Surrogate-model predictions

w-AlN, nearest-neighbor pair of potassium on the aluminum site and a cadmium atom occupying an aluminum site by ML-HSE06 (remark: shallow levels aren't counted) -> energy of the -1/-2 transition above the valence band top 2.1 eV
alpha-quartz SiO2 (space group P3221), niobium substituting for silicon next to a zirconium atom occupying a silicon site by ML-predicted HSE06 (remark: shallow levels aren't counted) -> transition level above valence band (+1/0) 4.46 eV
zinc-blende ZnTe, Au_i, q = -1 by ML-estimated HSE06 -> long-range migration barrier 0.74 eV
bixbyite In2O3, tungsten replacing an indium atom paired with a nickel interstitial by ML-estimated HSE06 (remark: shallow levels aren't counted) -> depth of the +3/+2 level below the CBM 0.28 eV
wurtzite BeO, Sc on Be's site next to Y on Be's site by ML-predicted HSE06 -> binding energy, neutral complex from neutral partners 2.55 eV
cubic Sc2O3 (space group Ia-3), Y_Sc-V_O complex by surrogate HSE06 -> binding energy with the Fermi level at the conduction band's bottom 0.3 eV
Cu2O, S on interstitial sites, q = 0, cuprite by estimated r2SCAN -> rate-limiting migration barrier 0.42 eV
zinc-blende SiGe (space group F-43m), S_Ge substitution next to interstitial F, an ordered alloy by estimated HSE06 -> binding energy for all-neutral constituents 1.58 eV
HfZrO4 (space group Pc), Al_Hf-W_Hf complex, an ordered alloy by ML-predicted HSE06 -> energy released by the reaction Al_Hf(+1) + W_Hf(+2) → Al_Hf–W_Hf(+3) 0.12 eV
wurtzite GaN (space group P63mc), Ti at a site normally held by Ga directly beside the Zr-on-Ga substitution by ML-HSE06 -> reaction energy gain for Ti_Ga(0) + Zr_Ga(+1) → Ti_Ga–Zr_Ga(+1) 0.18 eV
β-Ga2O3, nearest-neighbor pair of nitrogen on the oxygen site and substitutional lanthanum on the gallium sublattice by ML-predicted HSE06 -> pair binding energy (La_Ga(0) + N_O(+3) → La_Ga–N_O(+3)) -0.09 eV
4H-SiC (space group P63mc), Nb substituting for C in the first coordination shell of W occupying one C site by ML-HSE06 (remark: shallow levels aren't counted) -> thermodynamic charge transition level (+3/+2) from the valence band 1.38 eV
θ-Al2O3, Se-on-O substitution and one Sr atom in place of a host Al atom side by side by ML-estimated HSE06 -> defect-pair binding energy for Se_O(+3) + Sr_Al(+1) → Se_O–Sr_Al(+4) 2.61 eV
anatase TiO2, Be interstitial paired with a Fe atom at an interstitial site by estimated HSE06 -> binding energy with pair and constituents neutral -0.15 eV
InGaZnO4 (space group P2/m), nearest-neighbour configuration of substitutional Sc on the Ga site and Co at an interstitial site, an ordered alloy by ML-HSE06 (remark: shallow levels aren't counted) -> transition level above valence band (+2/+1) 1.91 eV
monoclinic ZrO2, Nb on Zr's site next to Se on O's site by ML-HSE06 -> binding energy (positive if they attract) (Nb_Zr(+1) + Se_O(+4) → Nb_Zr–Se_O(+5)) -0.47 eV
OZn, vanadium interstitial next to a F-for-O substitution by ML-DFT-HSE06 -> complex binding energy for F_O^• + vanadium_i^•• ⇌ (F_O–vanadium_i)^••• (isolated defects minus complex) -1.04 eV
orthorhombic Si2N2O, vacancy of O next to interstitial Fe by ML-HSE06 (remark: shallow levels aren't counted) -> depth of the +2/+1 level below the CBM 5.87 eV
rhombohedral LaAlO3 (space group R-3c), Zn_Al substitution beside P in place of one Al atom by surrogate HSE06 -> defect-pair binding energy for P_Al(+2) + Zn_Al(0) → P_Al–Zn_Al(+2) 0.23 eV
litharge-type SnO, Be_Sn-Cl_O complex by ML-HSE06 (remark: shallow levels aren't counted) -> transition level above valence band (+1/0) 0.27 eV
zinc-blende AlAs, substitutional Mg on the Al sublattice paired with a vacant As site by ML-HSE06 -> charge-conserving binding energy for Mg_Al(-1) + v_As(+1) → Mg_Al–v_As(0) 1.12 eV
Si-I, Bi_Si-Mn_Si pair by ML-estimated HSE06 (remark: shallow levels aren't counted) -> ε(+2/+1) above the valence band maximum 0.1 eV
HfO2 (space group Pca21), In_Hf-Si_Hf pair by estimated HSE06 -> complex binding energy for total charge +2 0.42 eV
Au (space group Fm-3m), vacancy-mediated Li_Au (V_Au partner), fcc by ML-predicted r2SCAN -> migration barrier 0.42 eV
bulk 2H-WSe2, Mo_W substitutional defect next to La at a site normally held by W by surrogate HSE06 (remark: shallow levels aren't counted) -> energy of the 0/-1 transition above the valence band top 0.45 eV
bixbyite Y2O3, Hf on Y's site next to Zn on Y's site by ML-predicted HSE06 (remark: shallow levels aren't counted) -> ε(-2/-3) above the valence band maximum 5.56 eV
BN (space group F-43m), Ge in interstitial configuration in charge state -2, zinc-blende by ML-HSE06 -> migration energy 2.54 eV
YOF, C in interstitial configuration in the 0 charge state, rhombohedral by surrogate r2SCAN -> long-range migration barrier 1.56 eV
cubic diamond (C), S_C-Ti_C complex by estimated HSE06 -> reaction energy gain for S_C(+2) + Ti_C(0) → S_C–Ti_C(+2) 0.43 eV
zinc-blende InP (space group F-43m), extra Li atom between lattice sites adjacent to the As_In substitutional defect by surrogate HSE06 -> binding energy, neutral complex from neutral partners 0.38 eV
zinc-blende GaAs, nearest-neighbor pair of interstitial N and Y in place of one Ga atom by estimated HSE06 -> binding energy of the pair in charge state 0 0.35 eV
hafnon (HfSiO4), Ge substituting for Hf next to substitutional Zn on the Hf sublattice by ML-estimated HSE06 -> binding energy at E_F = mid-gap 0.21 eV